Rough figures, taken from calculations and perturbed at random

Compound, Space group, System, Functional, Remark, Result
ZrSiO4, I41/amd, F on O's site next to a vacancy of Si, approximate HSE06, F_O–v_Si(+1) can rearrange into a lower defect; the host may rearrange around F_O–v_Si(+1); F_O–v_Si can rearrange into a lower defect, energy of the +1/0 transition below the conduction band bottom 4.59 eV
GaN, P63mc, "interstitial tantalum diffusion, wurtzite, charge +2, unpaired electrons: 1", approximate r2SCAN, -, migration barrier (within the (0 0 1) plane) 1.41 eV
orthorhombic Si2N2O, -, complex of the nitrogen vacancy and a silicon vacancy, approximate HSE06, v_N–v_Si can rearrange into a lower defect; v_N can rearrange into a lower defect; v_Si can rearrange into a lower defect, binding energy for v_N(+1) + v_Si(0) → v_N–v_Si(+1) 2.38 eV
GeO2, -, "+2 state of Pt_int, rutile", approximate r2SCAN, -, migration energy (along [0 0 1]) 1.71 eV
monoclinic ZrO2, -, nearest-neighbor pair of F in place of one O atom and substitutional Cl on the O sublattice, approximate HSE06, -, neutral-state association energy 0.51 eV
SiO2, -, "H_i [+1], α-quartz", approximate r2SCAN, -, migration barrier (along [0 0 1]) 0.1 eV
diamond cubic Si, Fd-3m, nearest-neighbor pair of Ga substituting for Si and a Bi atom occupying a Si site, approximate HSE06, -, binding energy at E_F = the conduction band's bottom 0.28 eV
corundum (Al2O3), -, Ca on the Al sublattice with F at a site normally held by O as its nearest neighbour, approximate HSE06, -, "energy lowering upon pairing, Ca_Al(0) + F_O(+1) → Ca_Al–F_O(+1) 0.71 eV"
cubic Y2O3, Ia-3, Hf on Y's site next to interstitial H, approximate HSE06, -, binding energy of the complex formed via Hf_Y(0) + H_i(-1) → Hf_Y–H_i(-1) 0.31 eV
wurtzite AlN, -, Al vacancy, approximate HSE06, v_Al can rearrange into a lower defect, thermodynamic +1/0 level above the valence band 0.75 eV
germanium, -, N on Ge's site next to interstitial O, approximate HSE06, -, stabilization energy of the pair in N_Ge(+1) + O_i(0) → N_Ge–O_i(+1) 1.11 eV
rutile SnO2, P42/mnm, first-neighbour pair formed by substitutional Nb on the Sn site and a single N atom replacing O, approximate HSE06, -, pair binding energy (N_O(-1) + Nb_Sn(+1) → N_O–Nb_Sn(0)) 0.95 eV
monoclinic HfO2, P21/c, nearest-neighbour configuration of Ta occupying one Hf site and Y substituting for Hf, approximate HSE06, -, ε(0/-1) measured down from the conduction band edge 0.03 eV
zinc-blende GaSb, -, Na_int [+1], approximate r2SCAN, -, migration barrier (in all three dimensions) 0.56 eV
C, Fd-3m, "Ge hopping via vacancies, diamond-cubic, on C's site, paired with a vacancy of C, charge -2", approximate HSE06, -, migration barrier (in all three dimensions) 8.76 eV
zinc-blende ZnTe, -, complex of a Cl_Te substitution and Cl at a Te site, approximate HSE06, -, defect-pair binding energy for Cl_Te(+1) + Cl_Te(+1) → Cl_Te–Cl_Te(+2) 0.01 eV
4H-SiC, -, S on C's site next to Ti on Si's site, approximate HSE06, -, binding energy in the neutral charge state 1.74 eV
HfZrO4, Pc, "empty Hf lattice site with Ta occupying one Hf site as its nearest neighbour, an ordered alloy", approximate HSE06, the host may rearrange around Ta_Hf–v_Hf(0); the host may rearrange around v_Hf(-1); v_Hf can rearrange into a lower defect, binding energy associated with Ta_Hf(+1) + v_Hf(-1) → Ta_Hf–v_Hf(0) 0.1 eV
La2O3, P-3m1, "N migration by the interstitial mechanism, hexagonal, charge +3", approximate r2SCAN, -, rate-limiting migration barrier (within the (0 0 1) plane) 0.07 eV
LiTaO3, R3c, "migration of interstitial zinc, rhombohedral, charge +2", approximate r2SCAN, -, rate-limiting migration barrier (within the (0 0 1) plane) 1.89 eV
h-BN, P63/mmc, complex of Al at a B site and Mg on the B site, approximate HSE06, Al_B–Mg_B(+1) has rearranged away from the named sites, energy released by the reaction Al_B(0) + Mg_B(+1) → Al_B–Mg_B(+1) 1.01 eV
AlAs, F-43m, "Si_Al-V_Al pair in charge state -2, zinc-blende", approximate r2SCAN, -, migration barrier (in all three dimensions) 2.09 eV
zinc-blende CdTe, -, interstitial La atom in the +3 charge state, approximate r2SCAN, "The lowest form's or the saddle's largest moves, in the smaller cell and then in HSE06, add up to over 0.8 Å, so HSE06's value is less sure", activation energy for migration (in all three dimensions) 1.27 eV
Y3Al5O12, Ia-3d, "migration of interstitial ruthenium, garnet, charge +4, unpaired electrons: 2", approximate HSE06, "In r2SCAN a form with the displaced host atom further from the guest, or the host further rearranged, lies up to 0.2 eV below the lowest compact form", diffusion barrier (in all three dimensions) 1.49 eV
α-SnO, -, Ga substituting for Sn, approximate HSE06, -, transition level above valence band (+1/0) 0.06 eV
bixbyite In2O3, -, "Hf_In + V_In complex, q = -2", approximate r2SCAN, -, long-range migration barrier (in all three dimensions) 3.27 eV
zinc-blende GaAs, -, Si on Ga's site next to Te on As's site, approximate HSE06, -, ε(+2/0) referenced to the valence band edge 1.13 eV
β-Ga2O3, -, one Zr atom in place of a host Ga atom as a nearest neighbour of a single Ge atom replacing Ga, approximate HSE06, at or just beyond a band edge in HSE06, thermodynamic +2/0 level above the valence band 3.84 eV
β-Si3N4, P63/m, Ge_Si substitutional defect as a nearest neighbour of Si occupying one N site, approximate HSE06, Ge_Si–Si_N(+1) can rearrange into a lower defect; the host may rearrange around Ge_Si–Si_N(+1); Ge_Si–Si_N can rearrange into a lower defect, pair binding energy (Ge_Si(0) + Si_N(+1) → Ge_Si–Si_N(+1)) 0.73 eV
"SiGe, ordered as zinc blende (the real alloy is random)", -, extra H atom between lattice sites next to C on the Si sublattice, approximate HSE06, C_Si–H_i(+1) can rearrange into a lower defect; C_Si–H_i can rearrange into a lower defect, ε(+1/0) referenced to the valence band edge -0.3 eV
tetragonal SrTiO3, -, F_O-V_Ti complex, approximate HSE06, "sensitive to the host's soft mode; the perfect host can distort, which the reference lacks; the host may rearrange around F_O–v_Ti(0); F_O–v_Ti can rearrange into a lower defect; the host may rearrange around v_Ti(0); v_Ti can rearrange into a lower defect", binding energy (positive if they attract) (between neutral defects) 2.57 eV
"hafnon, HfSiO4", -, interstitially diffusing Ta in charge state +5, approximate r2SCAN, -, hopping barrier for long-range diffusion (along [0 0 1]) 1.11 eV